| crystal | symmetry | method | remark | result |
|---|---|---|---|---|
| Zr6AgP2 | P-62m | ML-DFT-r2SCAN | - | stiffness matrix element C44 77.2 GPa |
| monoclinic Mg2IrGe2 | C2/m | ML-DFT-r2SCAN | - | ρλ product along the best axis 12.8 ×10⁻¹⁶ Ω m² |
| monoclinic CuPb2(BO3)2 | C2/m | ML-r2SCAN+U+rVV10 | - | TCW -29 K |
| KTaW2La3 | P21/m | ML-r2SCAN+rVV10 | - | DOS at EF 0.84 per eV per atom |
| CuPd(110) deposited on Ru-terminated ruthenium monosilicide (111) | - | ML-r2SCAN+rVV10 | this method failed a lab check | metal–substrate work of adhesion Wa (not exceeding 2σ_metal) 3.45 J/m^2 |
| triclinic V2ZnSiMo3O17 | P-1 | ML-r2SCAN+U | - | ρ 3.76 g/cm3 |
| monoclinic HfMg2ZrZnCo2Ag | C2/m | ML-DFT-r2SCAN | - | Debye temperature 321 K |
| trigonal Sr3Ca9In5FeCu6 | P3m1 | ML-DFT-r2SCAN | - | reflectivity at 550 nm 58.6 % |
| NaEuPO4 | Im-3 | ML-r2SCAN+U | - | TCW -3 K |
| Pd6Sn5As | Immm | ML-DFT-r2SCAN | - | lightness (L*) 84.3 |
| cubic Rb6NiPoH18Ir4 | F-43m | ML-r2SCAN shifted to the HSE06 gap with spin–orbit coupling | - | refractive index in the long-wavelength limit 2.08 |
| Ag2MgGeS4 | Pna21 | ML-DFT-r2SCAN | - | electron effective mass along [001] 0.248 m0 |
| In4IrCu3 | Pmm2 | ML-DFT-r2SCAN | - | √⟨v_F²⟩ 7.72 ×10⁵ m/s |
| rhombohedral Ti7Al6GaPd10 | R-3m | ML-DFT-r2SCAN | - | C_abs/V of a small sphere in water (400–700 nm) 16.3 μm²/μm³ |
| tetragonal BCoLa2 | P4/mmm | ML-DFT-r2SCAN | - | electronic DOS at the Fermi energy 0.691 per eV per atom |
| Sc9Rh5Ge8 | Immm | ML-DFT-r2SCAN | - | reflectivity at 633 nm 48.4 % |